AgHg2InS4 [I-42m, No. 121], Li-for-Hg substitution / ML-r²SCAN+rVV10 with HSE06 band edges (remark: further charges may be stable) / (0/-) charge transition level above the VBM 0.01 eV
ordered ZnTe0.5Se0.5 [Cm, No. 8], N-for-Se substitution / ML-HSE06 (remark: further charges may be stable) / (0/-) charge transition level above the VBM 0.04 eV
Rb4SnO4 [P-1, No. 2], O self-interstitial / ML-HSE06 (remark: further charges may be stable) / (0/-) charge transition level above the VBM 2.32 eV
Ba8Ti2CS10 [P-3m1, No. 164], Al-for-Ti substitution / ML-HSE06 (remark: further charges may be stable) / (0/-) charge transition level above the VBM 0.58 eV
KSb [P21/c], Sn on Sb's site / ML-DD-RSH-CAM (remark: further charges may be stable) / (0/-) charge transition level above the VBM 0.99 eV
MgTe [P6_3/mmc, No. 194], Sb-for-Mg substitution / ML-HSE06 (remark: further charges may be stable) / (0/-) charge transition level above the VBM 1.40 eV
AlTaO4 [C2/m, No. 12], N-for-O substitution / ML-r²SCAN with HSE06 band edges (remark: further charges may be stable) / (0/-) charge transition level above the VBM 2.37 eV
orthorhombic Al2Mo3O12, Nb-for-Mo substitution / ML-DD-RSH-CAM (remark: further charges may be stable) / (0/-) charge transition level above the VBM 3.09 eV